# Approximate values from a learned model for possibly hypothetical materials

1. hexagonal Cs3VF8 in P6_3mc: ML-r2SCAN+U elastic constant C44 11.0 GPa
2. orthorhombic Ag2ZnSnSe2S2 in Fmm2, temperature: 300 K: ML-DFT-r2SCAN C_v-weighted anharmonic phonon linewidth as % of frequency 5.66
3. orthorhombic Ag2InSe3 in Imm2: ML-r2SCAN+rVV10 DOS at the Fermi level 0.516 per eV per atom
4. monoclinic Tl3SbTe2S2 in Pm, temperature: 300 K: ML-r2SCAN+rVV10 κ_lat 0.38 W m⁻¹ K⁻¹
5. rhombohedral Cs4PbCl6 in R-3c: ML-r2SCAN+rVV10 largest phonon band gap 10 cm-1
6. rhombohedral Ti2CN in R-3m: ML-DFT-r2SCAN reflectivity at 450 nm 37.4 %
7. trigonal Ba3SbPO8 in P321: ML-DFT-r2SCAN basal-plane hole effective mass 5.5 m_0
8. Ba4Pt2In3 in C2/m: ML-DFT-r2SCAN avg. Im ε_inter for λ from 800 to 2500 nm 31.6